* Ga3Zr4La2N3 [C2/c, no. 15]: ML-r2SCAN meta-GGA estimated band gap 0.00 eV
* Sc2CuAl [P4/mmm], (001) surface: ML-r2SCAN meta-GGA surface energy σ 1.65 J/m²
* P4/mmm MnAl (101)/Pnma TiB (001): ML-r2SCAN+rVV10 (remark: this method failed a lab check) work of separation 3.61 J/m²
* MoAlScSe2S3 [P-1, no. 2]: ML-r2SCAN+rVV10 hole effective mass 1.38 m₀
* C13H11N3O3 [Pc]: ML-r2SCAN+rVV10 hole effective mass 7.8 m₀
* tetragonal chalcocite (Cu2S), vanadium on the Cu site, at the defect's most favorable μ limit: ML-r2SCAN with HSE06 band edges (remark: further charges may be stable) defect formation energy at mid-gap 2.55 eV
* Ni5Fe7P4 [P1, no. 1]: ML-r2SCAN meta-GGA plasma frequency ω_p 1.98 eV
* amorphous SiO2/HfO2 stack with an oxide layer whose cations are 50% indium and 50% aluminum: ML-r2SCAN meta-GGA (remark: a learned potential made the glass; this method failed a lab check; the HfO2 is largely crystalline) V_th shift -0.013 V
* ZnLa2Sr3 [Cmmm, no. 65]: ML-r2SCAN meta-GGA modulus of elasticity in shear 12.1 GPa
* amorphous Hf45Y29Ti26 oxide: ML-r2SCAN meta-GGA (remark: a learned potential made the glass) ε_s 21.3
* Nb3Pt on AlGaSb2(110): ML-r2SCAN meta-GGA specific interfacial energy 0.74 J/m²
* GaCuSeS [I212121, no. 24], Si on the Ga site: ML-r2SCAN with HSE06 band edges (remark: further charges may be stable) transition level ε(+1/0) measured from the VBM 1.73 eV
* Al3Ti5 [P-1, no. 2]: ML-r2SCAN meta-GGA ΔH_f -0.31 eV atom⁻¹
* Ir3Mo3Lu2Fr3O24 [I41/a, no. 88]: ML-r2SCAN meta-GGA hole effective mass 23.7 m₀
* Fdd2 Ag2O3 (010) on a Pnma YScO3 (001) substrate: ML-r2SCAN+rVV10 with HSE06 band edges valence band offset of Ag2O3 with respect to YScO3 0.10 eV
* CoIr gate on a-ZrO2: ML-r2SCAN meta-GGA (remark: a learned potential made the glass; this method failed a lab check) metal gate effective work function 4.73 eV
* amorphous Ba60Al24B16 oxynitride with 20% N: ML-r2SCAN with HSE06's shift (remark: a learned potential made the glass; this method failed a lab check) estimated Tauc gap energy E_T 3.47 eV
* Sc4Se5 [C2/m, no. 12], (31-2) face: ML-r2SCAN meta-GGA work function φ 3.51 eV
* Cu2ScYLa2S6 [P21/m, no. 11]: ML-r2SCAN meta-GGA ΔH_f -1.94 eV atom⁻¹
* Lu10Sb2Te13Pt2 [F-43m, no. 216], (211) face: ML-r2SCAN meta-GGA work function φ 4.33 eV
* CaOsO4 [I41/amd]: ML-r2SCAN meta-GGA ΔH_f -1.82 eV atom⁻¹
* Cu3Sc8SbBr8 [Pm, no. 6]: ML-r2SCAN meta-GGA bulk elastic modulus 23.6 GPa
* CsCOF3 [C2]: ML-r2SCAN meta-GGA ε_∞ (r2SCAN) 1.99
* melt-quenched amorphous nickel-cobalt-boron (52 at.% Ni, 37 at.% Co and 11 at.% B): ML-r2SCAN meta-GGA (remark: a learned potential made the glass; the modulus is about 15% above a fully relaxed glass's) elastic modulus 139 GPa
* PdCaO3 [Cmcm, no. 63], Ca interstitial migration, path: the easiest: ML-r2SCAN on a learned potential's paths migration barrier 1.08 eV
* Mg3Cs2F8 [C2/m, no. 12]: ML-HSE06 hybrid DFT estimated band gap 8.20 eV
* Sc5Si3 [P63/mcm], (11-22) surface: ML-r2SCAN meta-GGA work function φ 3.51 eV
* HfN/β-Ga2O3 (100): ML-r2SCAN with HSE06 band edges (remark: this method failed a lab check) E_c − E_F at the interface 0.02 eV
* Ho3Ba2Sb5O18 [C2/c, no. 15]: ML-r2SCAN, quasi-harmonic to first order direction-averaged linear expansion coefficient α_L(300 K) computed with the r2SCAN functional 7.3 ×10⁻⁶ K⁻¹
* GdNO5H2 [P21, no. 4], (001) face, from the bulk band edges: ML-HSE06 hybrid DFT VBM depth below vacuum 9.55 eV
* SnPd6Sc [P4/mmm, no. 123], (112) face: ML-r2SCAN meta-GGA C adsorption energy (r2SCAN) 2.65 eV
* Mg3GaAl9Ge5 [P-62m]: ML-r2SCAN meta-GGA modulus of elasticity in shear 27.6 GPa